Machine-learning estimates, not calculations

formula, theory, remark, work of separation [J/m²]
Ca4P2O(001) grown on Ba2OTe(001), ML-estimated r2SCAN+rVV10, -, 0.43
ditantalum nitride (11-2-1) grown on Cu3Sn(100), ML-estimated r2SCAN+rVV10, -, 2.88
nickel monoaluminide (110)/palladium silicide (0001) (Fe2P type), ML-estimated r2SCAN+rVV10, "this method has passed no lab check, and failed one on pairs that react", 2.97
boron subphosphide (10-11) grown on thallium fluoride (100), ML-estimated r2SCAN+rVV10, -, 0.58
ruthenium aluminide (110)/magnesium titanate (10−14) (ilmenite type), ML-estimated r2SCAN+rVV10, this method failed a lab check: a work of adhesion's change between two substrates, 1.39
iron rhodium (110) grown on titanium disilicide (001) [Fddd], ML-estimated r2SCAN+rVV10, -, 3.72
silver(111) grown on SrBiO3(011), ML-estimated r2SCAN+rVV10, this method failed a lab check: work of separation, 0.78
cobalt distannide (110) grown on palladium(100), ML-estimated r2SCAN+rVV10, -, 3.33
diyttrium carbide (0001) grown on PtCoO2(0001), ML-estimated r2SCAN+rVV10, -, 5.91
palladium(111) grown on Nb2Se(100), ML-estimated r2SCAN+rVV10, -, 3.16
Cmcm InI(010) on F-43m CdTe(110), ML-estimated r2SCAN+rVV10, -, 0.25
KSnAs(10-10) grown on lead chlorofluoride (001), ML-estimated r2SCAN+rVV10, -, 0.37
platinum monogermanide (011) grown on magnesium sulfide (100), ML-estimated r2SCAN+rVV10, this method failed a lab check: work of separation, 0.47
rubidium telluride (111) grown on lithium iodide (110), ML-estimated r2SCAN+rVV10, -, 0.22
Pm-3m BaZrO3(100) on Ima2 Sr2In2O5(100), ML-estimated r2SCAN+rVV10, -, 1.76
P63/mmc Re(0001) on Pnma PdGe(101), ML-estimated r2SCAN+rVV10, -, 3.58